crystal  space group  theory  hole effective mass [m_e]
Ga2V4O13  P21/c  ML-r2SCAN+U  9
CaAsH  C2  ML-DFT (r2SCAN)  0.4
CoYO3  R-3  ML-r2SCAN+U  6
SrSn3Br8  I212121  ML-r2SCAN+rVV10  1.3
H10C5S5Cl2O6  P-1  ML-r2SCAN+rVV10  6
LaIn3S6  P21/m  ML-DFT (r2SCAN)  1.6
Cs4Re6(CN)4S9  P-1  ML-r2SCAN+rVV10  6
BaMo3(BO3)4  P1  ML-r2SCAN+U  12